compound, symmetry, method, remark, result
"In₀.₄₃₇₅Al₀.₅₆₂₅As₀.₈₁₂₅P₀.₁₈₇₅/GaSb heterojunction, pseudomorphic on In₀.₇₅Al₀.₂₅As(001)", -, ML-HSE06 with spin–orbit coupling, this method failed a lab check, ΔEc (second layer relative to the first layer) 0.25 eV
Fr₄CuAg₃S₄, "C2, No. 5", ML-HSE06, -, clamped-ion dielectric permittivity ε(∞) 3.97
LuTi on amorphous HfSiO4, -, ML-r2SCAN, a learned potential made the glass, work of separation with slabs frozen at the interface geometry 3.19 J m-2
ZrO₂/Be₃Sn interface, -, ML-r2SCAN, a learned potential made the glass; this method failed a lab check, "effective gate work function φm,eff 3.65 eV"
amorphous In61Sb39 oxide, -, ML-r2SCAN+rVV10, a learned potential made the glass, mass density 6.55 g/cm3
Cs₄U₃Ti₄Ag₃O₂₂, "Cccm, No. 66", ML-HSE06, -, predicted bandgap energy 2.24 eV
1L SnSe/ZrSiSe, -, ML-r2SCAN+rVV10 with HSE06 band edges, this method failed a lab check, n-SBH 1.40 eV
a-S₀.₅₆Ga₀.₁₉Se₀.₁₆As₀.₀₉, -, ML-r2SCAN+rVV10, a learned potential made the glass, elastic modulus (E) 20.6 GPa